Estimates for ideal, clean interfaces

Pm-3m TiRe(110) on Fm-3m ZrO2(111) was studied in ML-predicted r²SCAN+rVV10 (remark: this method failed a lab check: work of separation), where its work of separation equals 2.22 J/m².
Within ML-predicted r²SCAN+rVV10, P4/mmm CoPt(001) on Fddd RuAl2(111) (remark: this method failed a lab check: work of separation) is found to have a work of separation of 3.4 J/m².
cubic TiC(100) on a tetragonal FePt(001) substrate was studied in ML-predicted r²SCAN+rVV10, where its work of separation equals 3.66 J/m².
Within ML-predicted r²SCAN+rVV10, B<sub>27</sub>-TiB(210) on a β-BeO<sub>2</sub>H<sub>2</sub>(001) substrate (remark: this method failed a lab check: work of separation) is found to have a work of separation of 1.46 J/m².